# Predictions of a model fitted to DFT for real and hypothetical materials

With ML-DFT (r2SCAN), we obtain for rhombohedral CaLa2BiO6 (R3) a formation enthalpy of -2.82 eV atom⁻¹.

Calculations on yttrium in silver at 900 K with ML-DFT (r2SCAN) yield a grain boundary segregation free energy of -0.36 eV.

With ML-r²SCAN+rVV10, we obtain for non-crystalline gallium magnesium oxynitride (Mg/(Ga+Mg) = 0.35, N/(N+O) = 0.52) (remark: a learned potential made the glass) a mass density (ρ) of 4.49 g/cm³.

Calculations on orthorhombic ThZr5Ni2 (Amm2) with ML-DFT (r2SCAN) yield a formation enthalpy of -0.14 eV atom⁻¹.

With ML-r²SCAN+rVV10 with HSE06 band edges, we obtain for Sr incorporated on the Cs sublattice (Sr_Cs) in orthorhombic CsAuPuS3 (Cmcm) (remark: further charges may be stable) a donor level (+1/0) above Ev of 1.18 eV.

Calculations on orthorhombic V9Pt2Al (Pmmm) with ML-DFT (r2SCAN) yield a formation enthalpy of -0.40 eV atom⁻¹.

Calculations on amorphous Ge22Ga16Si5Se57 with an ML model of a learned potential yield a mass density (ρ) of 4.46 g/cm³.

Calculations on hexagonal ZnO (10-10) grown on tetragonal Ag2BaGeS4 (110), lattice match 2 with ML-r²SCAN+rVV10 with HSE06 band edges yield a valence band lineup (ZnO measured from Ag2BaGeS4) of -1.92 eV.